Estimates for ideal, clean interfaces

crystal	theory	work of separation [J/m²]
hexagonal Re(101̄0) with a hexagonal MoC(101̄0) overlayer	estimated r²SCAN+rVV10	5.65